# Approximate values from a learned model for materials that may not exist (not first-principles results)

Crystal & Method & Remark & Electron Schottky barrier [eV] \\
\hline
ScGa/AlGaN2(10-10) & ML-r2SCAN with HSE06 band edges & this method failed a lab check & 1.66 \\
ScNi2Ga on 6H-SiC(000-1) & ML-r2SCAN with HSE06 band edges & this method failed a lab check & 0.85 \\
La3Sn7/gallium nitride (000-1) & ML-r2SCAN with HSE06 band edges & this method failed a lab check & 1.24 \\
copper diselenide/aluminum antimonide (001) & ML-r2SCAN with HSE06 band edges & this method failed a lab check & 1.02 \\
Au2Pb on diamond(001) & ML-r2SCAN with HSE06 band edges & this method failed a lab check & 4.33 \\
VRh/zinc telluride (110) & ML-r2SCAN with HSE06 band edges & this method failed a lab check & 1.04 \\
TiAl2/AlGaN2(0001) & ML-r2SCAN with HSE06 band edges & this method failed a lab check & 1.24 \\
PtIn2/cadmium selenide (000-1) & ML-r2SCAN with HSE06 band edges & this method failed a lab check & 0.07 \\
YRh5/c-BN(110) & ML-r2SCAN with HSE06 band edges & this method failed a lab check & 2.82 \\
titanium aluminide/germanium(100) & ML-r2SCAN with HSE06 band edges & this method failed a lab check & 0.43 \\
AuPb2/aluminum antimonide (001) & ML-r2SCAN with HSE06 band edges & this method failed a lab check & 1.08 \\
HfSi2 on InGaAs2(110) & ML-r2SCAN with HSE06 band edges & this method failed a lab check & -0.09 \\
HfAl3 on Ge(110) & ML-r2SCAN with HSE06 band edges & this method failed a lab check & 0.47 \\
VNi2Ga on SiGe(110) & ML-r2SCAN with HSE06 band edges & this method failed a lab check & 0.60 \\
AgZn/germanium(111) & ML-r2SCAN with HSE06 band edges & this method failed a lab check & 0.68 \\
YPb3/α-Ga2O3(0001) & ML-r2SCAN with HSE06 band edges & this method failed a lab check & 0.43 \\
RuGa/gallium antimonide (110) & ML-r2SCAN with HSE06 band edges & this method failed a lab check & 0.41 \\
NiGa/4H-SiC(000-1) & ML-r2SCAN with HSE06 band edges & this method failed a lab check & 1.61 \\
IrSn2/SiGe(100) & ML-r2SCAN with HSE06 band edges & this method failed a lab check & 0.83 \\
iridium oxide/germanium(110) & ML-r2SCAN with HSE06 band edges & this method failed a lab check & 0.44 \\
Gd3Si5/AlGaN2(000-1) & ML-r2SCAN with HSE06 band edges & this method failed a lab check; 4f levels left out & 1.41 \\
yttrium/AlGaN2(0001) & ML-r2SCAN with HSE06 band edges & this method failed a lab check & 1.03 \\
ScAu on SiGe(001) & ML-r2SCAN with HSE06 band edges & this method failed a lab check & 0.30 \\
NbNi3 on Ge(110) & ML-r2SCAN with HSE06 band edges & this method failed a lab check & 0.51 \\